{"formula": "AuPO₄", "sg": "C2/c, monoclinic", "case": "neutral V_O, oxygen chemical potential at its upper limit", "xc": "ML-r²SCAN", "formation energy [eV]": 2.85}
{"formula": "NiZrS₃", "sg": "R3̄, rhombohedral", "case": "migration of the S vacancy, ion charge: -2, path: the easiest", "xc": "ML-HSE06 on a learned potential's paths", "migration barrier [eV]": 1.27}
{"formula": "PtIrBe", "sg": "Fdd2, orthorhombic", "xc": "ML-r2SCAN, from the Fermi surface", "mean plasma frequency [eV]": 3.89}
{"formula": "(NO)(SeO₃Br)", "sg": "P1̄, triclinic", "xc": "ML-r2SCAN+rVV10", "mean electron effective mass [m_e]": 3.2}
{"formula": "Ti₂WO₆", "sg": "Ibam, orthorhombic", "xc": "ML-r2SCAN+rVV10", "estimated band gap [eV]": 0.00}
{"formula": "HgS", "sg": "Pnma, orthorhombic", "case": "neutral V_S, sulfur chemical potential at its upper limit", "xc": "ML-r2SCAN+D4", "formation energy [eV]": 1.24}
{"formula": "a-Hf₀.₇Ge₀.₂₁Al₀.₀₉Ox", "xc": "ML-r2SCAN with HSE06's shift", "remark": "a learned potential made the glass; this method failed a lab check", "estimated Tauc gap [eV]": 5.34}
{"formula": "Li₃YBi₂S₆", "sg": "C2/m, monoclinic", "case": "Bi–Y antisite pair, charge: 0", "xc": "ML-r2SCAN+rVV10", "energy to exchange two nearby atoms [eV]": 0.04}